Within ML-r2SCAN+rVV10 shifted to the HSE06 gap, triclinic PdSe6Cl2 in P-1 is found to have an onset of direct absorption at 1 per μm of 2.04 eV.

Within ML-DFT (r2SCAN), cubic Be4TeO7 in F-43m is found to have a mean longitudinal polar phonon of 108.9 meV.

monoclinic YMnTeO6 in C2/c was studied in ML-r2SCAN+U shifted to the HSE06 gap, where its birefringence at long wavelengths equals 0.142.

cubic Gd3LaO6 in Ia-3 was studied in ML-hybrid DFT (HSE06), where its density equals 7.21 g/cm³.